MgAg (110) (Pm-3m)/KHgF3 (100) (Pm-3m) | ML-r²SCAN+rVV10 with HSE06 band edges (remark: this method failed a lab check) | electron barrier height: -0.15 eV